Surrogate-model predictions

surrogate HSE06 predicts that the first-neighbour pair formed by substitutional Mo on the Hf site and a single Li interstitial in polar orthorhombic HfO2 has a binding energy (positive if they attract) (Mo_Hf(0) + Li_i(+1) → Mo_Hf–Li_i(+1)) of 0.2 eV.